# Approximate values from a learned model for materials that may not exist

ML-r²SCAN+U gives CsMgCrF6 (Ima2) a hole eff. mass of 26.6 m_0.
ML-r2SCAN predicts that SmMn2SnS6 (Immm) has a ΔH_f of -1.13 eV atom⁻¹.
ML-r2SCAN predicts that the tetragonal Zr-Mo compound ZrMo2 (110) surface (I41/amd) has a γ_surf of 2.52 J m-2.
ML-r2SCAN predicts that the rhombohedral platinum zinc boride Pt3ZnB (11-23) surface (R-3m) has a γ_surf of 1.42 J m-2.